crystal & space group & functional & plasma frequency [eV] \\
\hline
Ba2InCo2Sn3Rh2 & I4mm & ML-r²SCAN & 2.4 \\
Mg12Ag2Pd2Rh & Immm & ML-r²SCAN & 5.5 \\